Surrogate-model predictions for real and hypothetical materials.

Sc-Co-Ag compound Sc₄CoAg (P4/mmm), (103) face by ML-r²SCAN -> γ_surf 1.29 J/m^2
MgCl₂(0001) deposited on TlBr(110) by ML-r²SCAN+rVV10 (remark: this method failed a lab check) -> work of separation (WoS) 0.20 J/m^2
SrBeF₄ (strontium beryllium fluoride) (I4₁/a), (114) face by ML-r²SCAN -> VBM depth below vacuum 8.71 eV
Ti₂VO₄ (titanium vanadium oxide) (Fdd2) by ML-HSE06 -> high-frequency relative permittivity 6.37
Ti3Cu4 on Ge(111) by ML-r²SCAN -> areal energy density of the interface -0.37 J/m^2
TmMnRh (P-62m) by ML-r²SCAN -> B0 110 GPa
CaZnP₂O₇ (P1̄) by ML-r²SCAN -> B0 85 GPa
Pr3Cu4Co4 (Immm), (110) surface by ML-r²SCAN -> vacuum work function 3.01 eV